ML estimates for real and hypothetical materials (not calculations)

ML-r2SCAN+U+rVV10 run on Tl8H12IrRh (P-1, No. 2) finished: energy offset of the next same-spin conduction band = 0.21 eV
ML-r2SCAN+U run on MgFe(TeO3)2 (C2/c, No. 15) finished: energy offset of the next same-spin conduction band = 0.07 eV
ML-r2SCAN+U run on TiMnIr2Pb2O12 (P-1, No. 2) finished: energy offset of the next same-spin conduction band = 0.09 eV
ML-r2SCAN+rVV10 run on C8H7CuF3Cl4O4S (Cc, No. 9) finished: energy offset of the next same-spin conduction band = 0.02 eV